## Al₂FePt₃ (P-6)
ML-r²SCAN results
sunlight absorbed by an opaque piece: 41 %

## Ba₃GdGe₃NiSi₆ (P2₁/m)
ML-r²SCAN results
permittivity at 633 nm (ε2): 19

## BiGa₂S₄ (P4/nnc), platinum substituting for sulfur (PtS), growth conditions giving the lowest defect formation energy
ML-r²SCAN with HSE06 band edges results
remark: further charges may be stable
formation energy with Fermi level at valence band top (charge +1): 1.0 eV

## CoGaIrZr (I-4m2)
ML-r²SCAN results
resistivity times mean free path along worst axis: 66 ×10⁻¹⁶ Ω m²

## Bi₂F₈Pd (C2/m)
ML-r²SCAN+rVV10 results
electron density of states mass: 15 m_e

## CaO (Fm-3m), (210)-oriented surface
ML-r²SCAN results
filled surface states above valence top: 0.21 eV

## Bi₅Sn (Cmmm)
ML-r²SCAN+rVV10 results
cohesive energy with spin-orbit coupling: 2.1 eV/atom

## BeLi₂SiTe₄ (I-4)
ML-r²SCAN+rVV10 results
vibrational free energy (200 K): 15 meV/atom

## Fe2AlSb3O12 (Cmmm)
ML-r²SCAN+U results
log moment slope with log volume: 0.0

## AlGe₂MgNa₂Se₇ (P2₁)
ML-r²SCAN+rVV10 results
elastic constant (C13): 16 GPa

## Bi₃O₇SrY (Cmm2)
ML-r²SCAN results
birefringence: 0.12

## BiCd4O(InO3)3 (Cm)
ML-r²SCAN + spin-orbit coupling results
conduction spin splitting coefficient α: 0.120 eV Å

## Cl₆ErK₃ (C2)
ML-HSE results
remark: 4f levels left out
predicted least direct gap with spin-orbit coupling: 6.7 eV

## CdGd2F8 (C2/m)
ML-r²SCAN results
distance to the next valence band of its spin: 0.03 eV

## B₄CuNa₆O₁₀ (P-1), temp. 300 K
ML-r²SCAN results
lattice thermal diffusivity: 0.7 mm²/s

## BaH2Sb2O7 (C2/c)
ML-r²SCAN results
vibrational free energy (100 K): 105 meV/atom

## Ge₂O₃ (R-3), vacant oxygen site (VO), growth conditions giving the lowest defect formation energy
ML-r²SCAN+rVV10 with HSE06 band edges results
remark: further charges may be stable
formation energy with Fermi level at valence band top (charge -1): 4.1 eV

## Ga₄N₄Nb₈TaV₃ (P4/mmm)
ML-r²SCAN results
interband ε2 (1.25 eV): 35

## RhTeY₂ (Amm2)
ML-r²SCAN results
hydrostatic bulk modulus: 77 GPa

## ClH₂HoO₂ (P2₁/m)
ML-r²SCAN+rVV10 and r²SCAN results
electron polaron mass: 2.0 m_e

## Sc₂Pt–Cd₂SeTe(001) interface
ML-r²SCAN with HSE06 band edges results
remark: this method failed a lab check
hole barrier: 1.3 eV

## GeHg₄I₂Se (P2/m)
ML-r²SCAN+rVV10 results
distance to the next valence band: 0.75 eV

## As₂CuYb (P4/nmm)
ML-r²SCAN results
size of the spin polarisation at Fermi level: 9 %

## LiS₂SnTl (C2/m)
ML-r²SCAN+rVV10 results
electron density of states mass: 0.6 m_e